Values estimated by a neural network for materials that may not exist (not simulated directly).

We ran ML-r²SCAN+U on Li3Mg31Ni4O38 [Pm-3m] and found that its estimated electronic band gap is 0.12 eV.
We ran ML-r2SCAN on AlSn₁₆Pt₇Rh₈ [P2₁] and found that its estimated electronic band gap is 0.00 eV.
When Mg₃Pd₂Pt₂Ga₄ [P3̄m1] is calculated with ML-r2SCAN, the estimated electronic band gap is 0.00 eV.
We ran ML-r²SCAN+U+rVV10 on Tl₂RbMnBr₆ [P3̄m1] and found that its estimated electronic band gap is 0.00 eV.
When Mg₃Zn₄AgW₄ [P1] is calculated with ML-PBEsol, the estimated electronic band gap is 0.00 eV.
We ran ML-r2SCAN on Pr3Ru2Ge2 [Pbcm] (remark: 4f levels left out) and found that its estimated electronic band gap is 0.00 eV.
We ran ML-r2SCAN on Zr₆SnTe [Pm3̄] and found that its estimated electronic band gap is 0.00 eV.
When Na₈Ge₂WO₁₁ [Cmme] is calculated with ML-r2SCAN, the estimated electronic band gap is 3.71 eV.